Estimated by a model fitted to DFT

formula  case  method  remark  result
4H-SiC  As on C's site next to O on C's site  ML-HSE06  -  binding energy associated with As_C(+1) + O_C(0) → As_C–O_C(+1) 1.06 eV
m-HfO2  nearest-neighbor pair of substitutional Sc on the Hf sublattice and Mn in place of one Hf atom  ML-predicted HSE06  shallow levels aren't counted  ε(+1/0) above the valence band maximum 0.73 eV